crystal  space group  functional  formation energy from the elements [eV/atom]
ScCa2SbO6  C2/m, no. 12  ML-DFT-r2SCAN  -2.96
RbAs2N6  R3m, no. 160  ML-r2SCAN+rVV10  0.12